Crystal	Space group	System	Functional	Remark	E(1+/0) - E_VBM [eV]
ordered ZnTe0.5S0.5	P3m1	S antisite on the Zn site	ML-r2SCAN+rVV10 with HSE06 band edges	further charges may be stable	0.04
LiSc3Ti2O8F2	C2/c	F vacancy	ML-r2SCAN with HSE06 band edges	further charges may be stable	4.25
C4H8N2O2S	P-1	Ga-on-O substitution	ML-r2SCAN with HSE06 band edges	further charges may be stable	1.71
YAg2BiS4	P2/m	S vacancy	ML-r2SCAN with HSE06 band edges	further charges may be stable	0.78
Na4CaOs3O12	P-4	Os on O's site	ML-DD-RSH-CAM	further charges may be stable	1.78
AgZn2GaS4	I-42m	F-on-S substitution	ML-DD-RSH-CAM	further charges may be stable	2.66
titania	P4_2/mnm	Li at an interstitial site	ML-r2SCAN with HSE06 band edges	further charges may be stable	3.21
AgFeSe2	I-42d	Ag interstitial	ML-r2SCAN+rVV10 with HSE06 band edges	further charges may be stable	1.36